Estimates, from a fitted model

Columns: ML-estimated thermal conductivity [W/(cm K)]; ML-estimated incompressibility [GPa]
Ba0.8Ca0.2F2, 0.0258, 61
CrGeSe3, 0.0278, 41.0
ordered Mg0.8Zn1.2Sn, 0.367, 51
Au2Ce4Sr3O12, 0.0234, 121
Sc2EuLa2TeS6, 0.0107, 69
Gd2.99Pb0.01Fe5O12, 0.0458, 157
DyB3O6, 0.055, 157
Er0.15Tb0.85As, 0.0334, 86
Dy3TbSe6, 0.0106, 71
KLaSe1.4Te0.6O8, 0.0183, 58
Ag8Zn2GeTe8, 0.00352, 37.8
MgC0.05Si0.95N2Yb0.02O0.03, 0.151, 176
S2TlYb, 0.0136, 50
LiLaGe4O10, 0.0209, 106
PtCa2O4, 0.0423, 138
thallic bromide (TlBr3), 0.00433, 12.7
TlCr1.33Ge0.67Te4, 0.0064, 31.6
Bi2Cs3Br6Cl3, 0.00220, 13.3
Mg0.8Sr0.2O, 0.064, 133
Pd21CuAl2LiSe10, 0.0394, 123
HfSm2K2Se4O18, 0.0200, 55
SnCu3In7, 0.55, 63
KLaMo2O8, 0.0263, 65
EuCa2Bi2, 0.0239, 33.3
TiCe2SiO4, 0.0247, 129
BaMg2S2, 0.154, 47.3
BiBaSeO, 0.0102, 44.7
Zr3As4Ni3, 0.0445, 145
Ho0.4Er0.6O5.9, 0.0142, 36.3
Ta6Se5, 0.0463, 98
SnAg6Cd9Te13, 0.0063, 38.4
In3GeI13, 0.00444, 11.5